Approximate values from a learned model for real and hypothetical materials.

Calculations on the (10-1) surface plane of Ca2Ag2In (C2/c) with ML-DFT-r2SCAN yield a work function of 3.2 eV.
With ML-DFT-r2SCAN, we obtain for the (11-20) surface of RuBe (P-6m2) a work function of 4.6 eV.